Machine-learning estimates for known or invented materials (not simulated directly)

La2BiO2 (101)/hexagonal MoTe2 (0001) interface
functional: ML-r2SCAN+rVV10
remark: this method failed a lab check
separation work: 0.6 J/m2

P-3m1 Ge2Sb2Te5(0001) on F-43m CdTe(110)
functional: ML-r2SCAN+rVV10
remark: this method failed a lab check
separation work: 0.2 J/m2

Ti5Si3 (10-10)/Sr4As2O (001) interface
functional: ML-r2SCAN+rVV10
remark: this method failed a lab check
separation work: 1.5 J/m2

P-3m1 BaMg2Bi2(0001) on Fm-3m K2Se(110)
functional: ML-r2SCAN+rVV10
remark: this method failed a lab check
separation work: 0.6 J/m2

In4Te3 (010)/Au (110) interface, lattice match 4
functional: ML-r2SCAN+rVV10
remark: this method failed a lab check
separation work: 1.2 J/m2

Fm-3m TbAs(100) on P4/nmm BiOBr(001)
functional: ML-r2SCAN+rVV10
remark: this method failed a lab check
separation work: 0.4 J/m2

Pm-3m TiIr3(111) on Fddd Sc2Te3(001)
functional: ML-r2SCAN+rVV10
remark: this method failed a lab check
separation work: 2.0 J/m2

CuTe (001)/β-W (110) interface, lattice match 2
functional: ML-r2SCAN+rVV10
remark: this method failed a lab check
separation work: 2.1 J/m2